## ZrSiS/1L-PtS2 contact
ML-r2SCAN+rVV10 results
ideal work of separation (unrelaxed): 0.3 J m⁻²

## monolayer WSSe (Se side down) on TiC(100)
ML-r2SCAN+rVV10 results
ideal work of separation (unrelaxed): 0.4 J m⁻²

## VS2/1L-BiOI contact
ML-r2SCAN+rVV10 results
ideal work of separation (unrelaxed): 0.3 J m⁻²

## Sn(101)/1L-GeSe contact
ML-r2SCAN+rVV10 results
ideal work of separation (unrelaxed): 0.5 J m⁻²

## MoSi2(110)/1L-Bi2Se3 contact
ML-r2SCAN+rVV10 results
ideal work of separation (unrelaxed): 1.2 J m⁻²

## monolayer PtTe2 on PdBi2
ML-r2SCAN+rVV10 results
ideal work of separation (unrelaxed): 0.5 J m⁻²

## HfSiS/1L-PbI2 contact
ML-r2SCAN+rVV10 results
ideal work of separation (unrelaxed): 0.2 J m⁻²

## monolayer SnSe on PdBi2
ML-r2SCAN+rVV10 results
ideal work of separation (unrelaxed): 0.5 J m⁻²